According to ML-r2SCAN+rVV10 with HSE06 band edges, MoN(10-10) on HfS2(0001) (remark: this method failed a lab check) has a Schottky barrier Φn of 0.23 eV.
At the ML-r2SCAN+rVV10 with HSE06 band edges level, hexagonal C(0001) on AlSb(110), coincidence cell 2 (remark: this method failed a lab check) shows a Schottky barrier Φn of 0.92 eV.
According to ML-r2SCAN+rVV10 with HSE06 band edges, P6/mmm NdGa2(0001) on P-3m1 Pr2O2Se(0001) (remark: this method failed a lab check; 4f levels left out) has a Schottky barrier Φn of 0.55 eV.
At the ML-r2SCAN+rVV10 with HSE06 band edges level, Pm-3m TiRe(110) on Aea2 Si2CN4(100) (remark: this method failed a lab check) shows a Schottky barrier Φn of 2.97 eV.
At the ML-r2SCAN+rVV10 with HSE06 band edges level, Zr(0001) on AgCd2GaS4(110) (remark: this method failed a lab check) shows a Schottky barrier Φn of 0.20 eV.
At the ML-r2SCAN+rVV10 with HSE06 band edges level, I41md NbAs(001) on Pnnm OsSb2(010) (remark: this method failed a lab check) shows a Schottky barrier Φn of 0.12 eV.
At the ML-r2SCAN+rVV10 with HSE06 band edges level, Pnma NiSi(001) on I4/mmm Ca2ZnN2(001) (remark: this method failed a lab check) shows a Schottky barrier Φn of 0.45 eV.
According to ML-r2SCAN+rVV10 with HSE06 band edges, ZrIr3(100) on MgO(100), coincidence cell 2 (remark: this method failed a lab check) has a Schottky barrier Φn of 3.48 eV.
According to ML-r2SCAN+rVV10 with HSE06 band edges, I4/mcm Co2B(211) on Pm-3m ScF3(110) (remark: this method failed a lab check) has a Schottky barrier Φn of 2.68 eV.
According to ML-r2SCAN+rVV10 with HSE06 band edges, MoP(10-10) on ZnGeP2(110) (remark: this method failed a lab check) has a Schottky barrier Φn of 0.89 eV.
According to ML-r2SCAN+rVV10 with HSE06 band edges, VRh3(100) on Ca3WO6(001), coincidence cell 2 (remark: this method failed a lab check) has a Schottky barrier Φn of 0.75 eV.
According to ML-r2SCAN+rVV10 with HSE06 band edges, Mo5Ge3(100) on tetragonal GeO2(110) (remark: this method failed a lab check) has a Schottky barrier Φn of 0.33 eV.